Read every value below as a machine-learned estimate of what the stated method would give, not as a calculation or measurement. Some random noise has been added.

The energy of segregation (dopant at the optimal interface site minus dopant in the semiconductor) obtained with surrogate DFT-r2SCAN for a substitutional As atom at the plane of contact between WSi2 and Ge(110) (remark: an idealized interface) is about -1.32 eV.
Density functional theory with surrogate DFT-r2SCAN puts the segregation energy (best interface site versus semiconductor bulk, negative values favour pile-up) for substitutional Ga on the Si site at the buried interface of Pt (fcc)-covered Si(111) (remark: an idealized interface) at -1.0 eV.
For the Hf_i defect at the interface of amorphous La0.9Ga0.1O1.5 on SiGe(100) (remark: an idealized interface; a learned potential made the glass), the dopant segregation energy (best interface site relative to the semiconductor interior, negative if the interface is preferred) at the surrogate DFT-r2SCAN level of theory is -7.2 eV.
The surrogate DFT-r2SCAN number for the energy of segregation (dopant at the optimal interface site minus dopant in the semiconductor) of interstitial Al at the interface that Si(111) forms with Os (remark: an idealized interface) is -3.0 eV.
Within the surrogate DFT-r2SCAN approximation, the interfacial segregation energy for the Co interstitial at the plane of contact between Rh and Si(100) (remark: an idealized interface) takes the value -1.8 eV.
[surrogate DFT-r2SCAN] The interfacial dopant segregation energy for an interface between ScNi2Ga and Si(100) containing the Sc_i defect (remark: an idealized interface) is -1.99 eV.
Density functional theory with surrogate DFT-r2SCAN puts the segregation energy (negative when the best interface site is more stable than a site inside the semiconductor) for an extra N atom between lattice sites at the plane of contact between amorphous Zr0.9Al0.1O1.95 and Si(100) (remark: an idealized interface; a learned potential made the glass) at -1.2 eV.
For the Na/Si(100) interface with an interstitial Ta atom (remark: an idealized interface), the best-site segregation energy (interface minus semiconductor interior) expected from surrogate DFT-r2SCAN is -1.1 eV.
